monolayer PtSe2 on Ag(110) by ML-r2SCAN+rVV10 with HSE06 band edges (remark: this method failed a lab check) → electron Schottky barrier 0.70 eV
ordered Nb0.5Ta0.5Ge2 [C2/m] by ML-DFT (r2SCAN) → formation enthalpy -0.21 eV/atom